Estimated by a model fitted to DFT

ML-predicted HSE06 run on rutile SnO2, F in place of one O atom next to a Na_Sn substitution finished: stabilization energy of the pair in F_O(+1) + Na_Sn(-1) → F_O–Na_Sn(0) = 1.46 eV
ML-predicted HSE06 run on CuAu-I ordered InGaAs2 in P-4m2, complex of W substituting for In and a missing As atom, an ordered alloy finished: stabilization energy of the pair in W_In(+1) + v_As(+1) + e⁻ → W_In–v_As(+1) = 0.18 eV
ML-estimated HSE06 run on Hf0.5Zr0.5O2 in hafnia's polar orthorhombic form, with Hf and Zr in alternate (001) planes, Lu_Hf-W_Hf pair finished: binding energy (positive if they attract) (Fermi level at the conduction band's bottom) = -0.45 eV
ML-predicted HSE06 run on zinc-blende InP, P vacancy as a nearest neighbour of N at an interstitial site finished: fixed-charge binding energy for v_P(+1) + N_i(+1) → v_P–N_i(+2) = 1.57 eV